Estimates, from a fitted model

Columns: ML-estimated thermal expansion coefficient [10⁻⁶/K]; ML-estimated thermal conductivity κ [W/(m K)]; ML-estimated formation enthalpy [eV/atom]; ML-estimated atomic volume [Å³ per atom]
Cl0.1Br0.9F3 40.5 1.0 -0.9 16.48
CeSiCu2O6 6.4 3.1 -2.4 12.58
NaCoGe 23.2 12 -0.19 17.84
CeS0.5Te1.35 15.4 1.1 -1.7 28.8
Hf0.11Ta0.89C0.94 7.0 35 -0.77 11.20
CdGd2Te4 9.2 1.1 -1.3 34.1
C2/c KGe2GaO6 8.4 4.3 -2.1 13.04
LaBi0.282N0.658 10.6 1.9 -1.5 24.2